Values estimated by a neural network for known or invented materials (not first-principles results)

a film of ErBi on InGaAs2(001) was studied in ML-r²SCAN with HSE06 band edges (remark: this method failed a lab check; 4f levels left out), where its ΦBn equals -0.3 eV.

Within ML-PBEsol, CrV2Se2S4 [Pc] is found to have an elastic shear modulus of 26 GPa.

Within ML-r²SCAN+rVV10, RaZnCdHg2Te5 [R3m] is found to have a predicted energy band gap of 0.4 eV.

Within ML-r2SCAN, GdPbSbO6 [P-31c] (T = 300 K) is found to have a lattice thermal conductivity without isotope scattering of 7 W/m·K.